Estimates, from a fitted model

ML-estimated bulk modulus [GPa]
Ag<sub>2</sub>BaO<sub>7</sub>V<sub>2</sub>: 63
AgNiTe4: 50.0
Cu<sub>2</sub>LaP<sub>2</sub>: 94
GeAu2I2O3: 41.0
Ca<sub>2</sub>O<sub>3</sub>: 106
Cr2NbTaSe8: 48.9
PH4As4O6Br: 20.4
Cu<sub>3</sub>Al<sub>4</sub>HoO<sub>12</sub> (Im-3, cubic): 220
TiW<sub>2</sub>O<sub>8</sub>: 79
AlO4: 59
Ta<sub>3</sub>La<sub>2</sub>Li<sub>3</sub>S<sub>2</sub>O<sub>16</sub>: 76
Ni<sub>4</sub>EuCsSb<sub>4</sub>: 43.6
Cr<sub>3</sub>In<sub>2</sub>C: 135
Ti<sub>2</sub>La<sub>2</sub>S<sub>2</sub>O<sub>5</sub>: 112
Ni<sub>2</sub>La<sub>5</sub>O<sub>12</sub>: 132
Co<sub>0.5</sub>Ni<sub>0.5</sub>BMo: 302
GaNdS<sub>3</sub> (Pnma, orthorhombic): 77
Cd0.97Zn0.03In2S4: 78
Mo<sub>6</sub>AlSe<sub>8</sub> (R-3, rhombohedral): 54
SnNb<sub>6</sub>S<sub>8</sub>: 105
NiMnAs<sub>0.37</sub>Si<sub>0.63</sub>: 124
CoH<sub>2</sub>SeO<sub>5</sub>: 47.5
CoCa<sub>4</sub>BaSi<sub>2</sub>S<sub>10</sub>: 52
Nd<sub>0.06</sub>Tb<sub>0.94</sub>: 39.1